Estimates for ideal, clean interfaces

Crystal  Functional  Remark  Work of separation [J/m²]
P42/mnm IrO2(100) on P4/nmm CuMnAs(100)  ML-predicted r²SCAN+rVV10  -  3.2
film of SrPd$_5$(10-10) on Ni$_3$B(010)  ML-predicted r²SCAN+rVV10  -  4
film of ThRh$_3$(111) on K$_2$SO$_4$(100)  ML-predicted r²SCAN+rVV10  this method failed a lab check: work of separation  0.8
film of Li(111) on AlF$_3$(10-11)  ML-predicted r²SCAN+rVV10  this method failed a lab check: work of separation  1.6
film of LaS(100) on RbO(001)  ML-predicted r²SCAN+rVV10  this method failed a lab check: work of separation  0.2
film of CrB(111) on ZnCN$_2$(100)  ML-predicted r²SCAN+rVV10  this method failed a lab check: work of separation  0.8
R-3c AlF3(01-12) on R-3 CaMgC2O6(10-14)  ML-predicted r²SCAN+rVV10  -  0.8
film of Co$_2$MnSi(110) on SrIn$_2$O$_4$(001)  ML-predicted r²SCAN+rVV10  this method failed a lab check: work of separation  1.5
film of TiSe$_2$(0001) on MgRh$_2$O$_4$(111)  ML-predicted r²SCAN+rVV10  this method failed a lab check: work of separation  1.4
Pnma IrGe(001) on P63mc InN(11-20)  ML-predicted r²SCAN+rVV10  this method failed a lab check: work of separation  2.1
film of Nb$_3$Au(110) on monoclinic HfZrO$_4$(001) [ferroelectric hafnia (100)]  ML-predicted r²SCAN+rVV10  this method failed a lab check: work of separation  2.7
film of PrHg(111) on Sc$_2$O$_2$S(0001)  ML-predicted r²SCAN+rVV10  this method failed a lab check: work of separation  0.9
Fm-3m SrF2(111) on R-3m Bi2Te2S(0001)  ML-predicted r²SCAN+rVV10  -  0.3
film of Pd$_7$Se$_2$(100) on Rb$_2$S(111)  ML-predicted r²SCAN+rVV10  this method failed a lab check: work of separation  0.8
Al$_3$Sc(111) in contact with Mo-terminated MoB$_2$(0001)  ML-predicted r²SCAN+rVV10  this method has passed no lab check, and failed one on pairs that react  3.9
film of NbP(001) on NiB(111)  ML-predicted r²SCAN+rVV10  -  4.6